Machine-learning estimates for materials that may not exist.

With ML-r²SCAN, we obtain for Ca2AlSbO6 (P21/c) (absolute temperature 300 K) a median heat-carrier speed of 4.24 km s⁻¹.

With ML-r²SCAN shifted to the HSE06 gap with spin–orbit coupling, we obtain for AgLaMo4O14 (I4) a refractive index for 589 nm light polarised normal to the c axis of 2.06.

With ML-GW (G₀W₀@r²SCAN), we obtain for Ca(NH2)2 (P21/c) a predicted minimum direct band gap of 5.56 eV.

With ML-r²SCAN+U and HSE06, we obtain for TmMnO3 (Pnma) a max. polar LO freq. of 687 cm-1.

Calculations on Ga4Ni18AgPt (P2/m) with ML-r²SCAN yield a V/N of 11.4 A^3/atom.

With ML-r²SCAN, we obtain for TaGa2Co3 (P21/c) a V/N of 12.6 A^3/atom.

With ML-r²SCAN+rVV10 with HSE06 band edges, we obtain for O_N in Ba3Sr3Sb2N2 (P63/mmc) (in the growth regime where the defect forms most readily) (remark: further charges may be stable) a formation energy at the VBM for charge state +1 of -0.79 eV.

With ML-r²SCAN, we obtain for YW7 (Fm-3m) an absorption cross section per unit volume of a small sphere in water from 400 to 700 nm of 11.5 μm²/μm³.